Properties predicted by machine learning for real and hypothetical materials (not simulated directly)

crystal  space group  system  theory  remark  result
CaGe11PdRh7(0001) surface  R3, No. 146  -  ML-r2SCAN meta-GGA  -  surface energy per unit area 1.23 J/m²
Fe3Ni2Si3  P63/mcm  (11-20) surface  ML-r2SCAN meta-GGA  -  electron work function 4.85 eV
melt-quenched amorphous Fe69P21Ga10  -  -  ML-r2SCAN meta-GGA  a learned potential made the glass; the modulus is about 15% above a fully relaxed glass's  elastic modulus (E) 139 GPa
Si-terminated W5Si3-type W5Si3(110) with a Tl(0001) overlayer  -  -  ML-r²SCAN+rVV10  this method failed a lab check  work of separation 1.20 J/m²
K2PbBr5  P-1, No. 2  -  ML-HSE06 hybrid DFT  -  predicted E_gap 1.26 eV
glassy 64.9ZrO2-20.3Ta2O5-14.9B2O3 (mol%)  -  -  ML-r2SCAN meta-GGA  a learned potential made the glass  zero-frequency dielectric constant 17.5
TaGe2(001) surface  I4/mmm, No. 139  -  ML-RPBE  -  ΔE_H (RPBE) -0.08 eV
CaMnMo2O8  I-4m2, No. 119  -  ML-r²SCAN+U  -  G 28.6 GPa
CaLa2SbN  P4/mmm  -  ML-r²SCAN+rVV10  -  ω_p 4.20 eV
Si0.15625Ge0.71875Sn0.125/Si0.53125Ge0.46875 on Si(001)  -  -  ML-HSE06+SOC  this method failed a lab check  VBO (first layer relative to the second layer) 0.68 eV
Ag2BeSnS4  I-4, No. 82  In substitutional on Be (In_Be), optimal growth conditions for forming the defect  ML-r²SCAN with HSE06 band edges  further charges may be stable  formation energy with the Fermi level at midgap 0.32 eV
fcc Zn  -  tin dissolved at low concentration  ML-r2SCAN meta-GGA  -  solution energy referenced to the solute's elemental chemical potential 0.84 eV
GaP/In0.1875Al0.8125As0.625Sb0.375 interface, pseudomorphic on InP(110)  -  -  ML-HSE06+SOC  this method failed a lab check  VBO (first layer relative to the second layer) -0.14 eV
PdAs2 on BeTe(001)  -  -  ML-r2SCAN meta-GGA  -  interfacial energy γ 1.01 J/m²
glassy 81.3ZnO-9.9Ga2O3-8.8WO3 (mol%)  -  -  ML-r2SCAN meta-GGA  a learned potential made the glass  zero-frequency dielectric constant 13.4
Y2Te2S  R-3m, No. 166  S-on-Te antisite (S_Te), optimal growth conditions for forming the defect  ML-r²SCAN+rVV10 with HSE06 band edges  further charges may be stable  formation energy with the Fermi level at midgap 0.18 eV
ZnIn2GeN4  I-42m  Sb on Ge's site  an ML model of the study of a defect (r²SCAN, against HSE06's band edges)  further charges may be stable  E_form (mid-gap Fermi level, growth conditions favoring the defect) 0.26 eV
Zr4Ti2O11  P4mm, No. 99  -  ML-HSE06 hybrid DFT  -  predicted E_gap 1.49 eV
FeCu–a-ZrO2 interface  -  -  ML-r2SCAN meta-GGA  a learned potential made the glass  work of separation W_sep without relaxation 1.35 J/m²
Rh2CoS4  Fd-3m, No. 227  Co_Rh–Rh_Co double antisite, charge: 0  ML-r2SCAN meta-GGA  -  formation energy of a pair of neighbouring anti-site defects 0.75 eV
Zn3In14Te7As14Au  Pmn21  -  ML-r²SCAN+rVV10  -  formation enthalpy -0.32 eV atom⁻¹
SrRu2Sn2(112) surface  P4/nmm, No. 129  -  ML-RPBE  -  RPBE-calculated adsorption energy E_ads for CO -2.24 eV
Zr5Ti7O24  Pc, No. 7  -  ML-HSE06 hybrid DFT  -  predicted E_gap 4.60 eV
KBeH3  P6_3/mmc, No. 194  temperature: 300 K  ML-r2SCAN meta-GGA  -  isotope-pure lattice thermal conductivity (LTC) 10.4 W/mK
BaCu2(PO4)2·H2O  P212121  -  ML-r2SCAN meta-GGA  -  hole eff. mass 12.8 mₑ
Sr2Pt4Si2Ge(112) surface  I-4m2, No. 119  -  an ML model of the study of adsorption in HSE06+D4 (starting from r²SCAN's structures)  -  H adsorption energy (HSE06+D4) -0.54 eV
Hf2NbCo5B2  P4/mbm, No. 127  -  ML-r2SCAN meta-GGA  -  ω_p 2.83 eV
Sr5NbSb5  C2/m, No. 12  -  ML-r2SCAN meta-GGA  -  bulk modulus K 35.6 GPa
AuV6S8  P2, No. 3  -  ML-r2SCAN meta-GGA  -  predicted E_gap 0.05 eV
Hf3Rh5 on Si(001)  -  -  ML-r²SCAN with HSE06 band edges  this method failed a lab check  n-type barrier height 0.55 eV
TaSc–a-SiO2 interface  -  -  ML-r2SCAN meta-GGA  a learned potential made the glass; this method failed a lab check  effective work function (EWF) 3.37 eV
In7Pt6Ag3N3(100) surface  Pm-3m, No. 221  -  ML-r2SCAN meta-GGA  -  surface energy per unit area 0.82 J/m²